Estimates, from a fitted model

compound | ML-estimated atomic volume [Å³]
Sn₄Ti₂Lu (space group I4/mmm) | 21.6
Mn₄Ta₃Si₆ | 13.22
SnVGd | 23.0
Li4Zn3As3BrO12 (space group P-43n) | 13.49
FeRb₃S₃ | 30.6
Pb₂Al₃LaO₈ | 15.28
GdCu₀.₉₄Hg₀.₀₆Te₂O₈ | 13.16
MnH₂Be₃OF₈.₉₈Cl₀.₀₂ | 11.02